Estimates, from a fitted model

For each compound: ML-estimated band gap E_g [electron volts]; ML-estimated hardness [GPa]; ML-estimated low-frequency dielectric constant
AgLa0.81In0.19S2 | 2.09 1.74 18.9
Al0.02Ga0.98P | 2.27 8.8 11.1
Sb2BiS4Br | 1.49 0.82 66
BErO4Pd0.04Pt0.96 | 2.29 9.9 11.1
BPSe4 | 2.18 1.99 7.4
NaCu3Se2 | 1.11 0.97 15.2
MoSe0.15S1.85 | 1.80 5.5 12.8
Cd3Te2ICl | 2.36 0.91 11.1
Cd0.1Co0.9Sb3 | 0.19 5.4 34.1
Li2EuGeTe0.4S3.6 | 2.37 2.35 10.6
Cu2Sn0.7Si0.3S3 (Cc) | 1.28 3.03 12.0
FeZn0.5Hg0.5W3Se8 | 0.77 3.65 13.1
Sr0.96Ca0.04Er2Al2O7 | 6.28 12.7 16.1
Sr2Bi2Te5 | 0.52 0.97 61
TmGa3S6 | 2.85 3.83 12.2
Ga1.8Cu0.2S2.9 | 2.58 3.89 9.3
ScAgPbS4 | 1.27 1.78 28.0
Cl1.8FeI0.2 | 3.83 1.28 6.0
Ba2Ta6Ge2O21 | 3.91 8.7 44.9
Zr3NdN5 | 1.60 15.5 44.2
CuIn2Se4 | 0.98 2.00 11.6
Ga1.2In0.8TeSe4 | 1.77 1.91 17.3
Cr0.92Ga1.08O3 | 3.21 16.9 15.1
KSr0.85Au0.15CO3F (P-6m2) | 4.06 2.88 10.0
KYSiSe4 | 2.72 2.16 10.6
Sn0.95In0.08Ga | 0.56 1.93 35.2
K(SiS2)2 | 3.64 1.63 7.7
Cu0.645Ga0.615Ge0.38In0.1S1.9 | 2.19 4.14 9.9
Na0.01Ni0.99O | 3.85 5.7 12.2
Cs4HgI6 (R-3c) | 3.34 0.411 6.5
NdMn4AgO16 | 1.33 3.09 9.4
Li0.96Zn0.04NbO3 | 3.85 6.7 38.5